formula	functional	remark	Young modulus [GPa]
amorphous Te67W25Nb8 oxide	ML-r²SCAN+rVV10	a learned potential made the glass	49